Output of a DFT surrogate for known or invented materials (not first-principles results).

With an ML model of the study of adsorption in HSE06+D4 (starting from r2SCAN+rVV10's structures), we obtain for the (101) surface of tetragonal TcRb2I4Cl2 (space group I4/mmm) a CO adsorption energy (HSE06+D4) of -0.23 eV.

Calculations on amorphous Ti67Y19Si14 oxide with ML-r2SCAN meta-GGA (remark: a learned potential made the glass) yield an energy of formation of -3.04 eV atom⁻¹.

With ML-r2SCAN+rVV10, we obtain for P63/mcm Ta5N6(0001) on F-43m BAs(110) (remark: this method failed a lab check) a work of separation of 2.10 J/m2.

Calculations on monoclinic cesium cadmium orthophosphate (CsCdPO4) (space group P21) with ML-r2SCAN meta-GGA yield a r2SCAN electronic dielectric constant of 2.67.

Calculations on triclinic V3MgO8 (space group P1) with ML-r2SCAN+U and HSE06 yield an εs of 15.8.

Calculations on the (001) surface of tetragonal ZrMn2O4 (space group P4322) with ML-r2SCAN+U yield an ionization potential (IP) of 4.72 eV.

Calculations on LiAlF4 (space group I41/a) (at 300 K) with ML-r2SCAN meta-GGA yield a κL (isotopically pure) of 4.5 W m⁻¹ K⁻¹.

With ML-r2SCAN+rVV10 with HSE06 band edges, we obtain for a film of cubic BaO(100) on cubic BaSnO3(110), coincidence cell 2 a VBM of BaO relative to BaSnO3 of 2.28 eV.

With ML-r2SCAN meta-GGA, we obtain for a single In ↔ Sc site swap in orthorhombic InSc2 (space group Pnma) (charge: 0) a formation energy of a close antisite pair of 1.67 eV.

With ML-r2SCAN with HSE06 band edges, we obtain for a B-on-Ba antisite in monoclinic Ta2SrBaB2O10 (space group C2) (under the most favorable growth conditions for the defect) (remark: further charges may be stable) a ΔHf (EF = E_VBM + Eg/2) of 1.72 eV.

With ML-HSE06 + spin-orbit coupling, we obtain for the SiGe (Ge content 43.75%)/Ge heterojunction, pseudomorphic on GaAs0.8125Sb0.1875(001) (remark: this method failed a lab check) a CBM of Ge relative to Si0.5625Ge0.4375 of 0.32 eV.

With ML-r2SCAN+U, we obtain for triclinic Sr2Sc2O7 (space group P-1) (remark: without LO-TO splitting) a highest optical phonon frequency at Γ of 984 cm⁻¹.

With ML-r2SCAN+rVV10, we obtain for luzonite-type Ga3InN4 an average linear thermal expansion coefficient at 300 K of 3.7 10⁻⁶/K.

With ML-HSE06 hybrid DFT, we obtain for melt-quenched amorphous As0.25Sb0.75 (remark: a learned potential made the glass) an estimated bandgap without tail states of 1.26 eV.

With ML-r2SCAN meta-GGA, we obtain for a single Mn ↔ Zn site swap in monoclinic Mn3Zn3O8 (space group C2/m) (charge: 0) a formation energy of a close antisite pair of 0.69 eV.

Calculations on melt-quenched amorphous La2O3-P2O5-SnO2 (38.9 mol% P2O5 and 14.8 mol% SnO2, balance La2O3) with ML-r2SCAN+rVV10 (remark: a learned potential made the glass) yield an E of 65 GPa.

Calculations on trigonal MgBaAsH (space group P3m1) with ML-r2SCAN meta-GGA yield a conduction-band effective mass of 0.48 mₑ.

With ML-r2SCAN with HSE06's shift, we obtain for melt-quenched amorphous As33Ge11Se56 (remark: a learned potential made the glass; this method failed a lab check) an estimated optical band gap (Tauc) of 1.58 eV.

Calculations on monoclinic Mo3Se3I (space group Cm) with ML-rev-vdW-DF2 yield a formation energy per atom of -0.43 eV atom⁻¹.

Calculations on hexagonal CdY2 (space group P63/mmc) with ML-r2SCAN meta-GGA (remark: without LO-TO splitting) yield a highest optical phonon frequency at Γ of 152 cm⁻¹.

Calculations on melt-quenched amorphous Li0.63Mg0.37OxNy (N/(N+O) = 0.27) with ML-r2SCAN meta-GGA (remark: a learned potential made the glass) yield a static dielectric constant of 9.9.

Calculations on melt-quenched amorphous Si0.87B0.1Zr0.03O1.95 with ML-r2SCAN+rVV10 (remark: a learned potential made the glass) yield a formation energy E_f of -2.95 eV atom⁻¹.

Calculations on Zn0.4375Cd0.5625Se/Cd0.25Mg0.75S0.6875Se0.3125 on Zn0.625Cd0.375Se(001) with ML-HSE06 + spin-orbit coupling (remark: this method failed a lab check) yield a VBM of Zn0.4375Cd0.5625Se relative to Cd0.25Mg0.75S0.6875Se0.3125 of 0.93 eV.

Calculations on Ca2PdLa (space group P-3) with ML-r2SCAN meta-GGA yield a formation energy per atom of -0.42 eV atom⁻¹.

Calculations on β-Al0.75In0.5Ga0.75O3/β-Al0.5Ga1.5O3 on β-Al1.5Ga0.5O3(010) with an ML model of a dielectric-dependent hybrid + spin-orbit coupling (remark: this method failed a lab check) yield a CBM of β-Al0.5Ga1.5O3 relative to β-Al0.75In0.5Ga0.75O3 of 0.70 eV.

Calculations on monoclinic ZrZnN2 (space group Pc) (300 K) with ML-r2SCAN meta-GGA yield a κL (isotopically pure) of 7.1 W m⁻¹ K⁻¹.

Calculations on tetragonal EuVP2O8 (space group P-42m) with ML-r2SCAN+U yield an estimated band gap Eg of 0.00 eV.

Calculations on amorphous Te53Si23Zr19Zn5 oxide with ML-r2SCAN+rVV10 (remark: a learned potential made the glass) yield an E of 56 GPa.

With ML-r2SCAN meta-GGA, we obtain for a-Si23Ta32W45 (remark: a learned potential made the glass; the modulus is about 15% above a fully relaxed glass's) an E of 216 GPa.

With ML-r2SCAN on a learned potential's paths, we obtain for Au diffusing interstitially in tetragonal AuPdCa2 (space group P4/mmm) (path: the easiest) an activation barrier for hopping of 0.30 eV.

Calculations on monolayer SnSe2 on IrO2(110) with ML-r2SCAN+rVV10 with HSE06 band edges (remark: this method failed a lab check) yield an electron barrier height of 0.49 eV.

Calculations on KTa0.5Nb0.5O3/Ba0.5Pb0.5TiO3 on LSAT(001) with an ML model of a dielectric-dependent hybrid + spin-orbit coupling (remark: this method failed a lab check) yield a CBM of Ba0.5Pb0.5TiO3 relative to KTa0.5Nb0.5O3 of 0.23 eV.